Estimates, from a fitted model

# ML-estimated formation enthalpy [eV atom⁻¹]; ML-estimated hardness [GPa]; ML-estimated Debye temperature Θ_D [K]; ML-estimated shear modulus [GPa]; ML-estimated average atomic volume [Å³]
Cs₂AgCeCl₆ -2.21 1.00 160 9.9 32
PF3 -2.43 1.02 160 3.73 17.5
Dy₂SbS₃I₃ -1.38 1.32 160 13.0 31
Nd11N20 -1.11 9.5 380 68 14.1
CoClO₂ -0.84 3.47 320 23.4 14.7
RhGe₃ -0.25 5.7 350 57 16.8
Ce₅Ga₂₄ -0.44 3.67 290 41.5 20
HoAg₂H₅ -0.19 2.20 290 27.1 10.4
Ta₃Cu₄ 0.01 4.66 320 70 14.6
MoOs2WS8 -0.58 4.72 270 37.4 18.6
MnAlRu₂ -0.39 6.9 440 116 13.4
Rb₄Hg₃BF₁₃ -2.44 1.33 180 11.3 17.6
Nb₅TlSe₈ -0.94 3.78 220 38.6 21
Y₆Fe(GeS₇)₂ -1.74 4.23 320 31.1 21
Sc3C2 -0.71 9.7 550 61 15.5
Ba₃O₄ -2.59 3.70 260 27.3 19.5
Hf2O -1.94 9.3 370 103 15.2
K₇YbTe₂F₆ -2.68 1.28 240 15.5 24
NiPb₂O₅ -1.03 5.6 310 52 12.5
Zn2CoCl6 -1.29 1.28 210 10.6 23
Ba₅Pb₃ -0.65 1.22 130 12.6 43
Ho₂Pt -0.99 2.92 190 26.4 24
Ir₆Br₄O₂ -0.16 3.75 160 26.8 19.3
ScGa₁₃ -0.18 3.22 280 32.5 18.1